Properties predicted by machine learning for real and hypothetical materials:

ML-r2SCAN+rVV10 with HSE06 band edges gives NdGa2(0001) on a GaGeTe(0001) substrate (remark: this method failed a lab check; 4f levels left out) an n-type Schottky barrier height of 0.40 eV.
ML-r2SCAN+rVV10 with HSE06 band edges predicts that Ta2Si(101) on a RbHgF3(110) substrate (remark: this method failed a lab check) has an n-type Schottky barrier height of 0.02 eV.
ML-r2SCAN+rVV10 with HSE06 band edges predicts that Li(100) on an InGaSb2(100) [zincblende (110)] substrate (remark: this method failed a lab check) has an n-type Schottky barrier height of -0.15 eV.
ML-r2SCAN+rVV10 with HSE06 band edges predicts that P42/mnm TaO2(110) on Cmce KO(010) (remark: this method failed a lab check) has an n-type Schottky barrier height of 2.37 eV.
ML-r2SCAN+rVV10 with HSE06 band edges gives Pt(100) on a PbZrO3(011) substrate, lattice match 2 (remark: this method failed a lab check) an n-type Schottky barrier height of 2.04 eV.
ML-r2SCAN+rVV10 with HSE06 band edges predicts that Bi(0001) on a ferroelectric orthorhombic ZrO2(110) substrate, lattice match 2 (remark: this method failed a lab check) has an n-type Schottky barrier height of 2.31 eV.
ML-r2SCAN+rVV10 with HSE06 band edges predicts that NiAl(110) on a cubic CdSe(110) substrate, lattice match 2 (remark: this method failed a lab check) has an n-type Schottky barrier height of -0.29 eV.
ML-r2SCAN+rVV10 with HSE06 band edges gives LaTe(100) on a BaB2O4(11-20) substrate (remark: this method failed a lab check) an n-type Schottky barrier height of 1.03 eV.
ML-r2SCAN+rVV10 with HSE06 band edges gives P-6m2 WC(10-10) on R-3m Bi2Te2Se(0001) (remark: this method failed a lab check) an n-type Schottky barrier height of -0.23 eV.
ML-r2SCAN+rVV10 with HSE06 band edges gives P6/mmm YCu5(0001) on I-4 InPS4(100) (remark: this method failed a lab check) an n-type Schottky barrier height of 1.55 eV.
ML-r2SCAN+rVV10 with HSE06 band edges predicts that Fddd TiSi2(010) on C2/c CaGa4O7(100) (remark: this method failed a lab check) has an n-type Schottky barrier height of 0.80 eV.
ML-r2SCAN+rVV10 with HSE06 band edges predicts that Au(111) on a NaInSe2(11-20) substrate (remark: this method failed a lab check) has an n-type Schottky barrier height of 0.36 eV.